TbSCl (space group P21/c) was studied in ML-r2SCAN+rVV10, where its isotropic average of the lattice thermal conductivity tensor at 300 K without isotopic disorder (phonon Boltzmann equation, r2SCAN meta-GGA) equals 2.79 W/m·K.
Fm-3m YP(100) on F-43m AlSb(110) was studied in ML-r2SCAN+rVV10 with HSE06 band edges (remark: this method failed a lab check), where its ΦBn equals 1.14 eV.
amorphous HfNbOx (Hf:Nb = 93:7) was studied in ML-r2SCAN+rVV10 (remark: a learned potential made the glass), where its modulus of elasticity equals 147 GPa.
Within ML-r2SCAN+rVV10, CuBSe2(101) [I-42d] deposited on K2HgO2(001) [I4/mmm] (remark: this method failed a lab check) is found to have a work of separation W_sep of 0.34 J m-2.
P3NO2F16 (space group P21) was studied in ML-r2SCAN+U, where its bulk modulus B0 equals 10.3 GPa.
Within ML-r2SCAN+rVV10, LaAl6BS12 (space group P1) (at 300 K) is found to have a lattice contribution to thermal conductivity in the isotopically pure limit of 1.87 W/m·K.
Rb6CrF12 (space group P-1) was studied in ML-DFT-r2SCAN, where its bulk modulus B0 equals 23.3 GPa.
Within ML-DFT-PBEsol, the Nb16Te4MoP7(102) surface (space group Pm) is found to have a γ_surf of 1.71 J m-2.